Machine-learning estimates, not calculations

Task: estimate the ML-estimated HSE06 result for W on Sn's site next to interstitial C in rutile SnO2.
Answer: binding energy (attraction positive) for W_Sn(+2) + C_i(+4) → W_Sn–C_i(+6) -2.67 eV

Task: estimate the surrogate HSE06 result for a Ta_Zr substitution next to a zinc atom occupying a hafnium site in Hf0.5Zr0.5O2 in hafnia's polar orthorhombic form, with Hf and Zr in alternate (001) planes.
Answer: binding energy for Ta_Zr(+1) + Zn_Hf(-1) → Ta_Zr–Zn_Hf(0) 0.39 eV